ML estimates (not calculations).

Calculations on non-crystalline S-Ge-Te (34 at.% Ge and 30 at.% Te, balance S) with ML-r²SCAN with HSE06's shift (remark: a learned potential made the glass; this method failed a lab check) yield an estimated Tauc bandgap Eg of 0.88 eV.